Values estimated by a neural network (not calculations)

[ML-r2SCAN and r2SCAN+rVV10] B2S4Sr in Cccm: lattice contribution to the permittivity ε_latt = 2.8